Calculated results with some random noise added

approximate HSE06 predicts that a nearest-neighbor pair of a Ta_Hf substitution and Sc on the Hf site in monoclinic HfO2 has a +1/0 charge-state transition energy above the VBM of 0.67 eV.